| compound | space group | functional | ρ(300 K) [μΩ-cm] |
|---|---|---|---|
| LaMgNi2Sn6 | P-42m | ML-DFT (r2SCAN) | 32.9 |